| formula | symmetry | method | result |
|---|---|---|---|
| SrB5O7F3 | Cmc21 | ML-DFT-r2SCAN | largest clamped film e31f 0.236 C/m² |
| Sr2AgIn5 | Cmcm | ML-DFT-r2SCAN | absorption of a small sphere in water (400 to 700 nm) 13.8 μm²/μm³ |
| As₂EuHO₁₂P₂ | P1̄ | ML-DFT-r2SCAN | elastic constant (C33) 94 GPa |
| IrO₄Y | P2₁/c | ML-DFT-r2SCAN | vibrational free energy (100 K) 64.5 meV/atom |